Throughout this document, values are a machine-learned model's estimates of what the named functional would produce, not calculations or measurements. Some random noise has been added.

[ML-estimated HSE06] The binding energy (cost of moving the two defects far apart, all species neutral) for SiGe with B occupying one Ge site sitting right next to Ta at an interstitial site is 1.23 eV.
The ML-estimated HSE06 trapping energy (energy released when the neutral cluster binds one more neutral interstitial) for an interstitial W atom bound to a vacancy decorated with three Zn on adjacent substitutional sites in Si (Fd-3m) is about 1.9 eV.
When the 1NN complex of substitutional vanadium with one Al atom in place of a host Ge atom in Ge (Fd-3m) is treated with ML-estimated HSE06, the defect binding energy (pair and separate parts all uncharged, positive means bound) is 0.47 eV.
Modelling the defect in Ge made by adding interstitial C to a complex of one vacancy and two Be on adjoining lattice sites (remark: all defects neutral) with ML-estimated HSE06, one finds that the stepwise interstitial binding energy is 4.3 eV.
Q: What is the ML-estimated HSE06 pairwise binding energy for a single N interstitial next to a substitutional Mo atom in Ge (Fd-3m) (remark: all defects neutral)? A: about 2.61 eV.
According to ML-estimated HSE06, the binding energy of the added interstitial for silicon containing the Ni_i defect attached to the dopant-decorated vacancy Be2V (remark: all defects neutral) equals 2.02 eV.
Note that the ML-estimated HSE06 neutral-state binding energy for the 1NN complex of Li at a site normally held by Ge with one Li atom in an interstitial position in SiGe is 1.89 eV.
Estimated binding energy for a single Sb atom replacing Ge and the Mn_Ge substitutional defect on neighbouring sites in Ge (remark: all defects neutral) (ML-estimated HSE06): 1.75 eV.
Checked the ML-estimated HSE06 pair binding energy (neutral charge states, negative if unbound) for silicon with substitutional S sitting right next to a single Zr interstitial and got 1.57 eV.
Next is the dopant-decorated vacancy InAl3V in Si, where ML-estimated HSE06 puts the total neutral-cluster binding energy at 5.57 eV.
When the nearest-neighbour pair of the Ru_i defect and an empty Ge lattice site in SiGe, ordered as zinc blende (the real alloy is random) is treated with ML-estimated HSE06, the association energy (energy released on pairing, with all species neutral) is 3.8 eV.
Applied to N at a site normally held by Ge next to interstitial Pd in SiGe, ordered as zinc blende (the real alloy is random), ML-estimated HSE06 gives the binding energy (cost of moving the two defects far apart, all species neutral) as 1.70 eV.
